{"formula": "Zn₂RhMoO₆", "sg": "P2₁/m, monoclinic", "xc": "ML-r2SCAN+U shifted to the HSE06 gap", "RI at 589 nm": 3.2}
{"formula": "RbKZrF6", "sg": "P-31c", "xc": "ML-r2SCAN shifted to the HSE06 gap", "RI at 589 nm": 1.4}
{"formula": "MgGaAlSe4", "sg": "I-4", "xc": "ML-r2SCAN+rVV10 shifted to the HSE06 gap", "RI at 589 nm": 2.5}
{"formula": "K₂BaCeO₄", "sg": "P2/m, monoclinic", "xc": "ML-r2SCAN shifted to the HSE06 gap", "RI at 589 nm": 1.9}
{"formula": "H₂₈Pt₇C₂₂N₆O₁₁", "sg": "Pnma, orthorhombic", "xc": "ML-r2SCAN+rVV10 shifted to the HSE06 gap", "RI at 589 nm": 2.2}
{"formula": "InAgCaF₆", "sg": "P4₂nm, tetragonal", "xc": "ML-r2SCAN shifted to the HSE06 gap", "RI at 589 nm": 1.5}
{"formula": "KTlTeF₆", "sg": "P3, trigonal", "xc": "ML-r2SCAN shifted to the HSE06 gap", "RI at 589 nm": 1.7}
{"formula": "ScYF₆", "sg": "Amm2, orthorhombic", "xc": "ML-r2SCAN shifted to the HSE06 gap", "RI at 589 nm": 1.5}
{"formula": "C6H12N2O7P2", "sg": "P-1", "xc": "ML-r2SCAN+rVV10 shifted to the HSE06 gap", "RI at 589 nm": 1.7}
{"formula": "KSrYCl₆", "sg": "P3̄1c, trigonal", "xc": "ML-r2SCAN+rVV10 shifted to the HSE06 gap", "RI at 589 nm": 1.6}
{"formula": "K3SmP2S8", "sg": "P21/c", "xc": "ML-r2SCAN+rVV10 shifted to the HSE06 gap", "RI at 589 nm": 2.2}
{"formula": "Fr2Li2CaB2H13", "sg": "P2/m", "xc": "ML-r2SCAN shifted to the HSE06 gap", "RI at 589 nm": 1.7}
{"formula": "ZrIrZnAl", "sg": "C2", "xc": "ML-r2SCAN shifted to the HSE06 gap", "RI at 589 nm": 5.2}
{"formula": "AgC₄N₃ (silver tricyanomethanide)", "sg": "Ima2, orthorhombic", "xc": "ML-r2SCAN+rVV10 shifted to the HSE06 gap", "RI at 589 nm": 1.9}
{"formula": "Li₂Na₃TiO₆", "sg": "C2/m, monoclinic", "xc": "ML-r2SCAN shifted to the HSE06 gap", "RI at 589 nm": 1.9}
{"formula": "Li₂TlLaO₄", "sg": "I4̄2m, tetragonal", "xc": "ML-r2SCAN shifted to the HSE06 gap", "RI at 589 nm": 2.1}